These calculated values have been blurred a little, so none is exact

Formula, Symmetry, System, Functional, Result
diamond-cubic Ge, -, complex of substitutional silicon and an interstitial lithium atom (Si_Ge–Li_i), approximate HSE06 hybrid DFT, binding energy for (Si_Ge–Li_i)^• from Si_Ge^× + Li_i^• (> 0 is attractive) 0.19 eV
4H-SiC, P63mc, Ge on Si's site next to interstitial C, approximate HSE06 hybrid DFT, binding energy for (Ge_Si–C_i)^• from Ge_Si^× + C_i^• (> 0 is attractive) 0.27 eV
polar orthorhombic HfO2, "Pca21, orthorhombic", complex of lanthanum on the hafnium site and nitrogen on the oxygen site (La_Hf–N_O), approximate HSE06 hybrid DFT, binding energy for (La_Hf–N_O)^•• from La_Hf′ + N_O^••• (> 0 is attractive) 1.16 eV
zinc-blende GaSb, -, complex of a gallium-site vacancy and an interstitial hydrogen atom (V_Ga–H_i), approximate HSE06 hybrid DFT, binding energy for neutral pair from neutral constituents (> 0 is attractive) 1.67 eV